Estimates from a network trained on simulations for possibly hypothetical materials

At the ML-r²SCAN with HSE06 band edges level, Mg substituting for Y in BaY4Si5O17 (P21/m, No. 11) (remark: further charges may be stable) shows an ε(0/-) − Ev of 1.71 eV.
According to ML-DD-RSH-CAM, a N vacancy in Be2Ge2AsN3 (C2, No. 5) (remark: further charges may be stable) has an ε(0/-) − Ev of 2.68 eV.